{"compound": "film of PdCoO₂ on AlGaN₂ (0001)", "method": "ML-r²SCAN with HSE06 band edges", "remark": "this method failed a lab check", "electron barrier [eV]": 1.45}
{"compound": "Cr1 Fe2 I10 Li1 Tl1", "space_group": "C2/m", "method": "ML-r²SCAN+U+rVV10", "predicted band gap [eV]": 0.56}
{"compound": "F2 Nb1 O2 Rb1", "space_group": "Ama2", "system": "(011) surface plane", "method": "ML-r²SCAN", "ionization potential [eV]": 6.14}
{"compound": "Ag6 Ge1 O8 S1", "space_group": "I4₁/amd", "system": "Ag–Ge antisite pair, charge: 0", "method": "ML-r²SCAN", "energy to exchange two nearby atoms [eV]": 5.19}
{"compound": "Ag1 Cs2 F7 Mg2", "space_group": "I4/mmm", "method": "ML-r²SCAN+rVV10", "energy of formation [eV per atom]": -3.18}
{"compound": "film of HfN on β-Ga₂O₃ (100)", "method": "ML-r²SCAN with HSE06 band edges", "remark": "this method failed a lab check", "electron barrier [eV]": 0.02}
{"compound": "Ga1 O6 Pr2 Sc1", "space_group": "P2₁/c", "method": "ML-G0W0 with spin-orbit coupling", "remark": "4f levels left out", "predicted band gap [eV]": 6.80}
{"compound": "Cr", "space_group": "Im3̄m", "system": "Pt in dilute solid solution", "method": "ML-r²SCAN", "heat of solution from its element [eV]": -0.20}
{"compound": "Be1 Te2 Zn1", "space_group": "Pmn2₁", "system": "(010) surface plane, from the bulk band edges", "method": "ML-HSE", "ionization potential [eV]": 5.40}
{"compound": "amorphous Nb36Te64", "method": "ML-r²SCAN", "remark": "a learned potential made the glass", "static dielectric constant": 20.5}
{"compound": "C9H6N2O2S", "space_group": "P-1", "system": "(011) surface, from the bulk band edges", "method": "ML-r²SCAN", "ionization potential [eV]": 5.68}
{"compound": "Fe1 Mn1 Pd1 S4", "space_group": "Imma", "system": "(001) surface plane", "method": "ML-r²SCAN", "surface energy [J/m²]": 0.53}
{"compound": "Nb8 Sb1 Y1", "space_group": "P4/mmm", "method": "ML-r²SCAN", "bulk modulus [GPa]": 133}
{"compound": "S2 Te1 Zn3", "space_group": "Fdd2", "system": "(010) surface plane", "method": "ML-r²SCAN+rVV10", "ionization potential [eV]": 5.93}
{"compound": "P-6m2 NbN(10-10) on P63/mmc MgMoN2(0001), fit 3", "method": "ML-r²SCAN+rVV10 with HSE06 band edges", "remark": "this method failed a lab check", "electron barrier [eV]": 1.61}
{"compound": "Ti(0001) on ZrSiO4(100) (zircon structure)", "method": "ML-r²SCAN+rVV10 with HSE06 band edges", "electron barrier [eV]": 1.63}